Within ML-DFT (r2SCAN), a (0001) slab of Pr$_2$O$_2$S [P6$_3$/mmc] is found to have an E$_{ads}$(H) from r2SCAN of 1.00 eV.
A (103) slab of Rh$_5$LaSi$_2$ [Immm] was studied in ML-RPBE, where its DFT (RPBE) adsorption energy for C* equals 1.82 eV.
Within ML-DFT (r2SCAN), the (0001) surface of Sr2Ir3O8 [R-3m] is found to have an E$_{ads}$(Cl) from r2SCAN of -1.41 eV.
A (110) slab of AlRuMnTa [F$\bar{4}$3m] was studied in ML-DFT (r2SCAN), where its E$_{ads}$(F) from r2SCAN equals -1.81 eV.
A (100) slab of VAsO$_4$ [P2$_1$3] was studied in an ML model of the study of adsorption in HSE06 (starting from r²SCAN's structures), where its hybrid-DFT (HSE06) adsorption energy for *H equals -0.79 eV.
Within ML-RPBE, a (100) slab of GaPtBi$_6$ [Pm$\bar{3}$] is found to have a ΔE$_{ads}$(OH) at the RPBE level of 0.31 eV.
The (001) surface of Ca2NiCoN2 [Pmmm] was studied in an ML model of the study of adsorption in HSE06 (starting from r²SCAN+rVV10's structures), where its hybrid-DFT (HSE06) adsorption energy for *O equals 0.30 eV.
A (010) slab of Ge$_4$Os$_3$O$_{14}$ [Pmn2$_1$] was studied in ML-RPBE, where its DFT (RPBE) adsorption energy for C* equals 4.10 eV.
Within ML-RPBE, the (101) surface of Sr3Cd2Pb2 [Immm] is found to have a DFT (RPBE) adsorption energy for H* of -0.20 eV.
The (112) surface of MgPtIn4 [I4/mcm] was studied in ML-DFT (r2SCAN), where its E$_{ads}$(F) from r2SCAN equals -1.62 eV.
The (010) surface of HgAl2S4 [Pc] was studied in an ML model of the study of adsorption in HSE06 (starting from r²SCAN's structures), where its HSE06 adsorption energy of H$_2$O equals -1.00 eV.
A (001) slab of Au$_3$Pt$_{13}$Pd$_4$ [Pmm2] was studied in ML-BEEF-vdW, on RPBE's structures, where its BEEF-vdW hydrogen adsorption energy E$_{ads}$ equals -0.16 eV.
Within ML-DFT (r2SCAN), a (010) slab of Ni$_5$DyP$_2$ [Immm] is found to have an E$_{ads}$(O) from r2SCAN of -1.19 eV.
A (110) slab of ZnNbNi$_2$ [Fm$\bar{3}$m] was studied in ML-DFT (r2SCAN), where its E$_{ads}$(F) from r2SCAN equals -1.95 eV.
Within ML-DFT (r2SCAN), a (0001) slab of Ge$_2$TaMoN$_5$ [P$\bar{6}$m2] is found to have a *H$_2$O adsorption energy ΔE from r2SCAN of -0.41 eV.
Within an ML model of the study of adsorption in HSE06 (starting from r²SCAN's structures), the (101) surface of Pt5CuAg2 [I4/mmm] is found to have a hybrid-DFT (HSE06) adsorption energy for *H of -0.71 eV.